Machine-learning estimates, not calculations

| Formula | Theory | Remark | Result |
|---|---|---|---|
| Pnnm CaCl2(010) on P21/c As2Se3(010) | ML-estimated r2SCAN+rVV10 | - | work per unit area to separate the interface into two free surfaces 0.27 J/m² |
| film of W2C(010) on NiGe(011) | ML-estimated r2SCAN+rVV10 | - | work per unit area to separate the interface into two free surfaces 3.29 J/m² |
| Al(001)–ZrSiO4(101) interface | ML-estimated r2SCAN+rVV10 | this method failed a lab check: a work of adhesion's change between two substrates | reversible work per unit area to separate the interface into two free surfaces 1.39 J/m² |
| film of Y2BiO2(101) on YB2(10-11) | ML-estimated r2SCAN+rVV10 | - | work per unit area to separate the interface into two free surfaces 1.45 J/m² |
| Au(111) on ZrSi2(001) (C49 structure) | ML-estimated r2SCAN+rVV10 | this method has passed no lab check, and failed one on pairs that react | reversible work per unit area to separate the interface into two free surfaces 2.52 J/m² |
| film of Cr2AlC(0001) on Bi2O2Se(103) | ML-estimated r2SCAN+rVV10 | this method failed a lab check: work of separation | work per unit area to separate the interface into two free surfaces 2.6 J/m² |
| film of Ti(0001) on hexagonal ZnS(10-10) [4H polytype] | ML-estimated r2SCAN+rVV10 | this method failed a lab check: work of separation | work per unit area to separate the interface into two free surfaces 2.39 J/m² |
| film of VRh3(100) on Bi(0001) | ML-estimated r2SCAN+rVV10 | - | work per unit area to separate the interface into two free surfaces 2.45 J/m² |
| film of NbB(010) on PdCoO2(0001) | ML-estimated r2SCAN+rVV10 | - | work per unit area to separate the interface into two free surfaces 5.56 J/m² |
| Fd-3m Bi2Ir2O7(100) on Pm-3m NiAl(110) | ML-estimated r2SCAN+rVV10 | - | work per unit area to separate the interface into two free surfaces 1.7 J/m² |
| film of NaF(100) on LaOCl(001) | ML-estimated r2SCAN+rVV10 | - | work per unit area to separate the interface into two free surfaces 0.24 J/m² |
| film of Ac(111) on YTaO4(010) | ML-estimated r2SCAN+rVV10 | this method failed a lab check: work of separation | work per unit area to separate the interface into two free surfaces 1.2 J/m² |
| Fm-3m YH2(111) on Fm-3m Rb2S(111) | ML-estimated r2SCAN+rVV10 | this method failed a lab check: work of separation | work per unit area to separate the interface into two free surfaces 0.25 J/m² |
| film of Th2N2Te(101) on AgInS2(110) | ML-estimated r2SCAN+rVV10 | - | work per unit area to separate the interface into two free surfaces 0.94 J/m² |
| Fd-3m ZnAl2S4(111) on Fm-3m HgF2(111) | ML-estimated r2SCAN+rVV10 | - | work per unit area to separate the interface into two free surfaces 1.47 J/m² |
| film of KMgF3(100) on Li2O(111) | ML-estimated r2SCAN+rVV10 | - | work per unit area to separate the interface into two free surfaces 0.87 J/m² |
| film of SrSn(010) on NbIr3(100) | ML-estimated r2SCAN+rVV10 | - | work per unit area to separate the interface into two free surfaces 2.66 J/m² |
| film of TiTc(110) on LuN(100) | ML-estimated r2SCAN+rVV10 | this method failed a lab check: work of separation | work per unit area to separate the interface into two free surfaces 2.03 J/m² |
| P63/mmc Pt2Si3(0001) on P213 PdGa(110) | ML-estimated r2SCAN+rVV10 | - | work per unit area to separate the interface into two free surfaces 2.45 J/m² |
| film of YPd3(111) on LaB6(111) | ML-estimated r2SCAN+rVV10 | - | work per unit area to separate the interface into two free surfaces 3.28 J/m² |
| P6/mmm SrAg5(0001) on R-3c InF3(0001) | ML-estimated r2SCAN+rVV10 | this method failed a lab check: work of separation | work per unit area to separate the interface into two free surfaces 1.62 J/m² |
| Ti(0001) on PbO(001) (litharge structure) | ML-estimated r2SCAN+rVV10 | this method failed a lab check: a work of adhesion's change between two substrates | reversible work per unit area to separate the interface into two free surfaces 0.89 J/m² |
| film of Mo2N(101) on ZrIr3(100) | ML-estimated r2SCAN+rVV10 | - | work per unit area to separate the interface into two free surfaces 5.73 J/m² |
| film of TaAs2(20-1) on YSe(100) | ML-estimated r2SCAN+rVV10 | - | work per unit area to separate the interface into two free surfaces 2.1 J/m² |